Estimates, from a fitted model

Columns: ML-estimated bandgap [eV]; ML-estimated formation energy [eV/atom]; ML-estimated high-frequency dielectric constant; ML-estimated thermal conductivity [W/(m K)]; ML-estimated Young's modulus [GPa]
Rb4EuVSiS8 1.72, -1.47, 4.2, 0.8, 32.4
cesium manganese iron antimonide (CsMn0.94Fe0.06Sb) 0.80, -0.42, 9, 2.1, 29.8
europium strontium manganese oxide (EuSr3Mn4O12) 1.40, -2.62, 6.4, 2.5, 205
beryllium mercury telluride (Be0.95Hg0.05Te) 2.52, -0.44, 7.0, 15, 90
Sn0.97B0.03S2 2.16, -0.50, 6.8, 3.6, 49.9
ErV2BiO5.6Se2.4 1.17, -2.11, 6.8, 1.6, 69
strontium lithium dysprosium oxide (Sr3Li6Dy4O12) [P-1] 5.55, -3.09, 3.6, 2.5, 145
Ge0.0499Sn0.9471S 1.14, -0.51, 13, 1.1, 46.3
BaCdS4Si 3.74, -1.38, 4.8, 1.0, 47.5
K0.992Lu1.096Gd0.0276La0.0024S2 [R-3m] 3.94, -2.13, 4.6, 3.2, 78
cesium indium bromide (Cs0.25In0.75Br) 2.59, -1.03, 5.0, 0.37, 16.0
PdSe1.7S0.3 0.63, -0.27, 14, 8, 53
titanium indium sulfide (TiIn2S4) 0.66, -0.97, 9, 1.0, 51
LuSI 3.67, -1.99, 4.7, 2.3, 38.2
silver thallium aluminum sulfide (Ag2.7Tl0.3AlS3) 2.14, -0.56, 6.1, 0.25, 36.3
Si0.97P0.03 1.12, -0.05, 12, 39, 141
LaSrSe0.98W0.02O 1.29, -2.80, 5.6, 8, 89
Cs2MgS0.09Ge2.91Se8 2.11, -0.83, 4.9, 0.56, 25.3
potassium rubidium lutetium sulfide (K0.97Rb0.03Lu7S11) 2.33, -2.23, 5.4, 2.3, 76
Cs2Hg3Ge2Se8 2.07, -0.59, 5.9, 0.37, 26.5
InNaS6Te2 1.97, -0.40, 6.8, 0.8, 30.3
CoOSb 0.73, -0.91, 14, 6.3, 195
NaO8PrS2 7.05, -2.34, 2.8, 1.9, 73
Ba2InO6P [Fm-3m] 3.91, -2.81, 3.8, 4.2, 210
potassium cesium yttrium bromide (KCs2YBr6) 5.38, -2.19, 2.8, 0.56, 19.1
rubidium ruthenium chloride (Rb2RuCl6) 1.71, -1.51, 3.6, 0.8, 18.2
Fe1.99Cr0.01O3 2.16, -1.71, 6.8, 11, 224
AgGaGeS3.76Se0.24 2.80, -0.59, 5.7, 0.73, 54
AgPbS6Sb3 1.38, -0.30, 11, 0.61, 38.2
AsGeKO5 4.56, -1.89, 2.9, 3.1, 102
Ta0.2Nb0.8NO 2.02, -1.98, 9, 5.0, 320
BiKOSe [P4/nmm] 1.26, -1.14, 7.1, 0.9, 50